# Predictions of a model fitted to DFT

crystal; space group; functional; result
Pd12Ni15Al4Zr9; Pmmm, orthorhombic; ML-DFT (r2SCAN); DOS(EF) 0.349 per eV per atom
Hf4RhPt; F-43m; ML-DFT (r2SCAN); imaginary relative permittivity (2nk) at 633 nm 20.9
Pt3La5; I4/mcm, tetragonal; ML-DFT (r2SCAN); vibrational energy at 0 K 14.1 meV per atom
AuAgMnGe; P-4m2, tetragonal; ML-DFT (r2SCAN); resistivity–mean free path product (ρλ) 16.1 ×10⁻¹⁶ Ω m²
PdSb3S6; P-1; ML-DFT (r2SCAN); electronic density of states at the Fermi level N(EF) 0.223 per eV per atom
Sn8Nb3TaSe2S6; P63/mmc, hexagonal; ML-DFT (r2SCAN); ε2^inter(2 eV) 16.2
Au4Rh4Mn5Si; Cmmm, orthorhombic; ML-DFT (r2SCAN); single-crystal elastic constant C66 72.5 GPa
ThCo5SiRu2Pt; R-3m, rhombohedral; ML-DFT (r2SCAN); cohesion energy 5.46 eV/atom
RhNb2Ta2; I4/mmm, tetragonal; ML-DFT (r2SCAN); energy of formation including the spin-orbit interaction -0.26 eV/atom
YGe; Pbcm, orthorhombic; ML-DFT (r2SCAN); root mean square (RMS) electron velocity on the Fermi surface 4.13 ×10⁵ m/s
TiH2(101) [I4/mmm] with a Na(110) [Im-3m] overlayer, coincidence cell 2; -; ML-r2SCAN+rVV10; Φ(Na) − Φ(TiH2) -1.24 eV
ThSrRb2O4; P4/nmm, tetragonal; ML-hybrid DFT (HSE06); predicted Eg (with SOC) 3.97 eV
La3Ti18Sb6Au4; P4/mmm, tetragonal; ML-DFT (r2SCAN); transverse sound velocity 2.59 km/s
Hf6CrSi2; P-62m; ML-DFT (r2SCAN); largest local moment 2.37 μ_B
PtBr3; R-3, rhombohedral; ML-r2SCAN+rVV10 shifted to the HSE06 gap; theoretical maximum power conversion efficiency of a 0.5 μm thick solar cell from direct absorption 24.4 %
Cu15Ga12Zn5Y2La6; C2, monoclinic; ML-DFT (r2SCAN); ε2^inter(1 eV) 36.7
AgIn4Al2F13; P21/c, monoclinic; ML-DFT (r2SCAN); Pugh's ratio B/G 2.12
PtCo2Mg3YLa2; Amm2, orthorhombic; ML-DFT (r2SCAN); unscreened free-electron (Drude) plasma energy 2.25 eV
MnBa3SiGeO9; P-3m1, trigonal; ML-r2SCAN+U; equivalent Debye temperature for the first phonon frequency moment 669 K
PtCoCaGe2; I-4m2, tetragonal; ML-DFT (r2SCAN); electronic density of states at the Fermi level N(EF) 0.356 per eV per atom
BaSrBr4; C2/c; ML-r2SCAN+rVV10; electron effective mass along [001] 0.51 m_e
AuZn4O3; P4mm, tetragonal; ML-DFT (r2SCAN); Pugh's ratio B/G 4.68
Na4FeF7; P-1; ML-r2SCAN+U; elastic modulus (E) 63 GPa
Cu(001)/MnP-type IrSi(011) interface; -; ML-r2SCAN+rVV10; interface distance d_int 1.61 Å
Pt2Mg3Si; Fd-3m, cubic; ML-DFT (r2SCAN); Pugh's ratio B/G 1.91
MoSr3O6; R-3, rhombohedral; ML-hybrid DFT (HSE06); predicted Eg (with SOC) 3.90 eV
Ga0.625In0.375As–Ga0.5Al0.5As heterointerface, pseudomorphic on Al0.6875Ga0.3125As(110); -; ML-HSE06 + SOC; predicted energy gap of In0.375Ga0.625As 0.83 eV
Zn3InRh4Ba2; Cm, monoclinic; ML-DFT (r2SCAN); resistivity–mean free path product (ρλ) 25.4 ×10⁻¹⁶ Ω m²
Nb3Sn(111) [Pm-3n] with a Cu(111) [Fm-3m] overlayer; -; ML-r2SCAN+rVV10; Φ(Cu) − Φ(Nb3Sn) 1.11 eV
Al2Ni6O9; P-31m, trigonal; ML-r2SCAN+U; predicted min. direct gap 3.82 eV
KCaH2F; P4/mmm; ML-DFT (r2SCAN); valence-band density-of-states effective mass 2.33 m_e
Ga3CuSe; Cmcm; ML-DFT (r2SCAN); αs (opaque sample) 38.5 %